Surrogate-model predictions

According to surrogate HSE06, substitutional iron on the hafnium sublattice paired with manganese in place of one hafnium atom in ferroelectric orthorhombic HfO2 has a binding energy for all-neutral constituents of 0.26 eV.
At the surrogate HSE06 level, Se on O's site next to interstitial K in hafnon (HfSiO4) shows a fixed-charge binding energy for Se_O(0) + K_i(-1) → Se_O–K_i(-1) of 0.87 eV.